## Pt₃In/HfO₂ stack
ML-r2SCAN meta-GGA results
remark: a learned potential made the glass
rigid work of separation: 1.3 J m-2

## AuV on amorphous HfO2
ML-r2SCAN meta-GGA results
remark: a learned potential made the glass
rigid work of separation: 1.9 J m-2

## crystalline TiZr/HfO₂ stack, interfacial oxygen 2 nm⁻²
ML-r2SCAN meta-GGA results
remark: a learned potential made the glass
rigid work of separation: 4.1 J m-2

## Tc3Ta on amorphous ZrO2 with 4.5 O/nm² between them
ML-r2SCAN meta-GGA results
remark: a learned potential made the glass
rigid work of separation: 3.2 J m-2

## crystalline RuRh on amorphous HfO2
ML-r2SCAN meta-GGA results
remark: a learned potential made the glass
rigid work of separation: 1.5 J m-2

## InOs/Al₂O₃ stack, interfacial oxygen 4.5 nm⁻²
ML-r2SCAN meta-GGA results
remark: a learned potential made the glass
rigid work of separation: 1.9 J m-2

## crystalline Ta3NbC4 on amorphous ZrO2
ML-r2SCAN meta-GGA results
remark: a learned potential made the glass
rigid work of separation: 2.0 J m-2

## Be₃Ta/ZrO₂ stack
ML-r2SCAN meta-GGA results
remark: a learned potential made the glass
rigid work of separation: 3.5 J m-2

## crystalline Ti₃ZrC₄/ZrO₂ stack
ML-r2SCAN meta-GGA results
remark: a learned potential made the glass
rigid work of separation: 2.1 J m-2

## crystalline Mo3Ni on amorphous HfSiO4 with 2 O/nm² between them
ML-r2SCAN meta-GGA results
remark: a learned potential made the glass
rigid work of separation: 1.6 J m-2

## crystalline MoNb/HfO₂ stack, interfacial oxygen 4.5 nm⁻²
ML-r2SCAN meta-GGA results
remark: a learned potential made the glass
rigid work of separation: 2.9 J m-2

## crystalline HfTaC₂/ZrO₂ stack
ML-r2SCAN meta-GGA results
remark: a learned potential made the glass
rigid work of separation: 2.2 J m-2

## Tl₃Be/SiO₂ stack
ML-r2SCAN meta-GGA results
remark: a learned potential made the glass
rigid work of separation: 0.2 J m-2

## largely disordered NiPb/HfO₂ stack, interfacial oxygen 4.5 nm⁻²
ML-r2SCAN meta-GGA results
remark: a learned potential made the glass
rigid work of separation: 1.7 J m-2

## IrMg/HfO₂ stack, interfacial oxygen 2 nm⁻²
ML-r2SCAN meta-GGA results
remark: a learned potential made the glass
rigid work of separation: 3.6 J m-2

## BiTa/SiO₂ stack
ML-r2SCAN meta-GGA results
remark: a learned potential made the glass
rigid work of separation: 0.1 J m-2

## Co₃Pd/ZrO₂ stack
ML-r2SCAN meta-GGA results
remark: a learned potential made the glass
rigid work of separation: 1.5 J m-2

## Pb₃Pt/ZrO₂ stack
ML-r2SCAN meta-GGA results
remark: a learned potential made the glass
rigid work of separation: 0.2 J m-2

## crystalline TiVN₂/HfO₂ stack, interfacial oxygen 7 nm⁻²
ML-r2SCAN meta-GGA results
remark: a learned potential made the glass
rigid work of separation: 4.1 J m-2

## crystalline Re₃IrN₄/Al₂O₃ stack
ML-r2SCAN meta-GGA results
remark: a learned potential made the glass
rigid work of separation: 1.3 J m-2

## CdMo/ZrO₂ stack, interfacial oxygen 2 nm⁻²
ML-r2SCAN meta-GGA results
remark: a learned potential made the glass
rigid work of separation: 1.9 J m-2

## MgIr on amorphous HfSiO4
ML-r2SCAN meta-GGA results
remark: a learned potential made the glass
rigid work of separation: 1.7 J m-2

## Os3Nb on amorphous ZrO2
ML-r2SCAN meta-GGA results
remark: a learned potential made the glass
rigid work of separation: 3.0 J m-2

## crystalline NbYC₂/Al₂O₃ stack, interfacial oxygen 2 nm⁻²
ML-r2SCAN meta-GGA results
remark: a learned potential made the glass
rigid work of separation: 3.1 J m-2